Surrogate-model predictions

We ran ML-estimated HSE06 on a complex of interstitial copper and an extra, interstitial hydrogen atom in m-HfO2 and found that its binding energy with pair and constituents neutral is 3.17 eV.